A fitted model's guesses.

[ML-r²SCAN with HSE06 band edges] SnOS in P2₁3, Sᵢ defect, at the chemical potential limit most favorable to the defect (remark: further charges may be stable): defect formation energy at the valence band maximum (q = 0) = 2.50 eV